Estimates for ideal, clean interfaces

| compound | functional | remark | work of separation [J/m²] |
|---|---|---|---|
| B2 TiRe(111) deposited on orthorhombic CoGe2(201) | surrogate r²SCAN+rVV10 | - | 4 |
| orthorhombic ScGe2(010) deposited on monoclinic NbTe2(20-1) | surrogate r²SCAN+rVV10 | - | 1.4 |
| cubic LiBr(100) deposited on zircon-type NbBO4(110) | surrogate r²SCAN+rVV10 | - | 0.4 |
| tetragonal TiAl(101) deposited on defect chalcopyrite ZnAl2Se4(100) | surrogate r²SCAN+rVV10 | this method failed a lab check: work of separation | 1.1 |